Compound & Space group & Method & Remark & Estimated E$_{g}$ [eV] \\
\hline
HfAm$_{6}$O$_{12}$ & No. 148 & ML-HSE06 & - & 0.00 \\
Cd$_{2}$Mg$_{6}$SeTe$_{7}$ & No. 115 & ML-HSE06 & - & 2.60 \\
Cs2RbPuF6 & Fm-3m & ML-HSE06 & - & 3.31 \\
Nb$_{2}$Cs$_{3}$S$_{11}$ & No. 4 & ML-HSE06 & - & 2.27 \\
IrIn$_{26}$N$_{27}$ & No. 216 & ML-HSE06 & - & 0.07 \\
CaSrSi & No. 113 & ML-HSE06 with spin-orbit coupling & - & 0.85 \\
V$_{4}$CaNa$_{2}$O$_{12}$ & No. 4 & ML-PBE0 & - & 5.56 \\
C$_{6}$H$_{8}$CdN$_{10}$S$_{2}$ & No. 14 & ML-HSE06 & - & 4.75 \\
AgCoAlO2(SO4) & Cc & ML-HSE06 & - & 3.97 \\
Ga$_{7}$Rb$_{2}$Te & No. 64 & ML-HSE06 & - & 0.00 \\
IrSc$_{7}$Y$_{8}$O$_{24}$ & No. 2 & ML-HSE06 & - & 3.98 \\
K$_{3}$EuGe$_{3}$O$_{10}$H$_{2}$ & No. 62 & ML-HSE06 & - & 3.83 \\
Hf$_{3}$CrS$_{6}$ & No. 148 & ML-HSE06 & - & 0.00 \\
ReTlSCl$_{4}$ & No. 12 & ML-HSE06 & - & 1.12 \\
USr$_{3}$O$_{6}$ & No. 148 & an ML model of an optimally tuned hybrid with spin-orbit coupling & - & 5.15 \\
YPF$_{6}$ & No. 148 & ML-DD-RSH-CAM with spin-orbit coupling & - & 9.23 \\
HgGe2Br6 & Pa-3 & ML-HSE06 & - & 3.14 \\
ZnMg$_{3}$CaO$_{5}$ & No. 160 & ML-HSE06 & - & 4.77 \\
In$_{16}$Sb$_{7}$As$_{7}$P$_{2}$ & No. 15 & an ML model of an optimally tuned hybrid with spin-orbit coupling & - & 0.28 \\
SrCa3Mn3Si3S15 & P1 & ML-HSE06 & - & 0.88 \\
Ca2Si(BF4)2F6 & P1 & ML-DD-RSH-CAM with spin-orbit coupling & - & 11.26 \\
Bi$_{12}$TeWO$_{24}$ & No. 155 & ML-HSEsol & - & 3.30 \\
LaDy3Bi4S12 & P21/c & ML-G0W0 with spin-orbit coupling & 4f levels left out & 1.97 \\
Si$_{12}$H$_{14}$ClN$_{5}$O$_{2}$Se & No. 2 & ML-HSE06 & - & 3.69 \\